{"formula": "interface between Cr(110) and B-terminated TaB2(0001)", "xc": "ML-r2SCAN+rVV10", "remark": "this method failed a lab check", "reversible work per unit area to separate the interface into two free surfaces [J m⁻²]": 4.6}
{"formula": "interface between NiAl(110) and BaO(110)", "xc": "ML-r2SCAN+rVV10", "remark": "this method failed a lab check", "reversible work per unit area to separate the interface into two free surfaces [J m⁻²]": 1.4}
{"formula": "interface between Re(0001) and BaO(001)", "xc": "ML-r2SCAN+rVV10", "remark": "this method failed a lab check", "reversible work per unit area to separate the interface into two free surfaces [J m⁻²]": 1.0}
{"formula": "interface between Zn(0001) and K-terminated KMgF3(001)", "xc": "ML-r2SCAN+rVV10", "remark": "this method failed a lab check", "reversible work per unit area to separate the interface into two free surfaces [J m⁻²]": 0.3}
{"formula": "interface between AgMg(110) and zinc blende-type SiC(110)", "xc": "ML-r2SCAN+rVV10", "remark": "this method failed a lab check", "reversible work per unit area to separate the interface into two free surfaces [J m⁻²]": 2.1}
{"formula": "Zr(0001) on HfGeO4(112) (scheelite structure)", "xc": "ML-r2SCAN+rVV10", "remark": "this method failed a lab check", "reversible work per unit area to separate the interface into two free surfaces [J m⁻²]": 3.4}
{"formula": "interface between Sc(0001) and ZrN(001)", "xc": "ML-r2SCAN+rVV10", "remark": "this method failed a lab check", "reversible work per unit area to separate the interface into two free surfaces [J m⁻²]": 2.7}
{"formula": "interface between TiAl(101) and β-gallia-type Ga2O3(100)", "xc": "ML-r2SCAN+rVV10", "remark": "this method failed a lab check", "reversible work per unit area to separate the interface into two free surfaces [J m⁻²]": 1.3}
{"formula": "interface between NiAl(110) and N-terminated Ti3AlN(001)", "xc": "ML-r2SCAN+rVV10", "remark": "this method failed a lab check", "reversible work per unit area to separate the interface into two free surfaces [J m⁻²]": 2.7}
{"formula": "interface between In(101) and Sc2O3(110)", "xc": "ML-r2SCAN+rVV10", "remark": "this method failed a lab check", "reversible work per unit area to separate the interface into two free surfaces [J m⁻²]": 0.7}
{"formula": "interface between Sr(111) and WSi2(101)", "xc": "ML-r2SCAN+rVV10", "remark": "this method failed a lab check", "reversible work per unit area to separate the interface into two free surfaces [J m⁻²]": 2.2}
{"formula": "interface between Ag(111) and AlN(11−20)", "xc": "ML-r2SCAN+rVV10", "remark": "this method failed a lab check", "reversible work per unit area to separate the interface into two free surfaces [J m⁻²]": 1.2}
{"formula": "interface between Ga(010) and Mo2C(101)", "xc": "ML-r2SCAN+rVV10", "remark": "this method failed a lab check", "reversible work per unit area to separate the interface into two free surfaces [J m⁻²]": 3.0}
{"formula": "interface between Zn(0001) and MgF2(100)", "xc": "ML-r2SCAN+rVV10", "remark": "this method failed a lab check", "reversible work per unit area to separate the interface into two free surfaces [J m⁻²]": 0.2}
{"formula": "Cu(001) on Ta3N5(011) (pseudobrookite structure)", "xc": "ML-r2SCAN+rVV10", "remark": "this method failed a lab check", "reversible work per unit area to separate the interface into two free surfaces [J m⁻²]": 1.6}
{"formula": "interface between Au(001) and Ta3N5(011)", "xc": "ML-r2SCAN+rVV10", "remark": "this method failed a lab check", "reversible work per unit area to separate the interface into two free surfaces [J m⁻²]": 1.1}